Surrogate-model predictions

ZrRh3(110) [Pm-3m] deposited on Co2FeAl(110) [Fm-3m]
functional: ML-estimated r²SCAN+rVV10
work of separation: 4.5 J/m²

Li3P(0001) [P6_3/mmc] deposited on BeSe(100) [F-43m]
functional: ML-estimated r²SCAN+rVV10
work of separation: 1.1 J/m²

CaAg(010) [Cmcm] deposited on LiNbO2(0001) [P6_3/mmc]
functional: ML-estimated r²SCAN+rVV10
remark: this method failed a lab check: work of separation
work of separation: 1 J/m²

BaPd(010) [Cmcm] deposited on NaErS2(0001) [R-3m]
functional: ML-estimated r²SCAN+rVV10
remark: this method failed a lab check: work of separation
work of separation: 0.8 J/m²

BaAg5(0001) [P6/mmm] deposited on ScNi2(111) [Fd-3m]
functional: ML-estimated r²SCAN+rVV10
work of separation: 2.7 J/m²

P6/mmm TiB2(10-12) on Pnma SnS(100)
functional: ML-estimated r²SCAN+rVV10
remark: this method failed a lab check: work of separation
work of separation: 2 J/m²

K2PtCl4(111) [P4/mmm] deposited on Mg3Sb2(0001) [P-3m1]
functional: ML-estimated r²SCAN+rVV10
work of separation: 0.4 J/m²

Ni3C(10-14) [R-3c] deposited on Mo3Ge(100) [Pm-3n]
functional: ML-estimated r²SCAN+rVV10
work of separation: 4.8 J/m²

MgB-terminated aluminium diboride-structured MgB2(10−14) covered by Nb(110)
functional: ML-estimated r²SCAN+rVV10
remark: this method has passed no lab check, and failed one on pairs that react
work of separation: 3.2 J/m²

TiB2(0001) [P6/mmm] deposited on LaRhO3(110) [Pnma]
functional: ML-estimated r²SCAN+rVV10
remark: this method failed a lab check: work of separation
work of separation: 5 J/m²

TaN(10−10) (tungsten carbide type) covered by Ir(111)
functional: ML-estimated r²SCAN+rVV10
remark: this method has passed no lab check, and failed one on pairs that react
work of separation: 2.7 J/m²

B-terminated aluminium diboride-structured ZrB2(0001) covered by La(001)
functional: ML-estimated r²SCAN+rVV10
remark: this method has passed no lab check, and failed one on pairs that react
work of separation: 4.5 J/m²